Within ML-r2SCAN+rVV10, RbMgTlSiBiBr5 in #121 is found to have a distance to the next valence band of 1.06 eV. LiVO2(OH)2 in C2 was studied in ML-DFT (r2SCAN), where its bulk over shear modulus equals 1.9. Within ML-DFT (LDA), In5Ge2P in I41/amd is found to have a density of 6.7 g/cm³. Within ML-DFT (r2SCAN), Zn2SiO4 phase IV (100) (from the bulk band edges) is found to have an electron affinity of 4.0 eV. FePdSn4 in P2/m was studied in ML-r2SCAN+rVV10, where its elastic constant (C13) equals 48 GPa. Within ML-r2SCAN+U, KSr6EuCu3F2 in #67 is found to have a reflectance (550 nm) of 48 %. Within ML-DFT (r2SCAN), Ba2In3Zn5 in #115 is found to have a cohesive energy of 2.2 eV/atom. Na9Co2O7 in #29 was studied in ML-r2SCAN+U, where its zero point energy equals 49 meV/atom. CeYCu2O2Te2 in #99 was studied in ML-DFT (r2SCAN), where its magnon bandwidth equals 13 meV. Mg2CuAg4F10 in #143 was studied in ML-r2SCAN shifted to the HSE06 gap, where its direct absorption at 589 nm equals 0 per μm. Within ML-r2SCAN+U shifted to the HSE06 gap, Na2FeVF7 in #62 is found to have a refractive index at 589 nm (along c) of 1.5. Ca2As3Ge in #69 was studied in ML-DFT (r2SCAN), where its colour CIELAB (L*) equals 70. C12H8Te3P3O in #2 was studied in ML-r2SCAN with spin–orbit coupling, where its valence spin splitting equals 0.0 meV. MgPd6Cu2 in #164 was studied in ML-DFT (r2SCAN), where its transverse sound speed equals 2.2 km/s. Within ML-r2SCAN+U+rVV10, CuIrO4 in #88 is found to have a lowest plasma frequency of 1.1 eV. Within ML-r2SCAN+U, CuCoAsO4 in #14 is found to have a Curie Weiss temperature of -36 K.